Surrogate-model predictions

SiC in #186, interstitial titanium diffusion, 4H, q = +1; estimated r2SCAN; migration barrier: 2.93 eV
ZrO2 in #14, interstitial tungsten diffusion, monoclinic, q = 0; ML-HSE06; migration barrier: 2.79 eV
TiO2 in #141, interstitial arsenic diffusion, anatase, q = +3; estimated r2SCAN; migration barrier: 1.38 eV
GaN in P63mc, Se migration by the interstitial mechanism, wurtzite, charge -2; estimated HSE06; migration barrier: 1.45 eV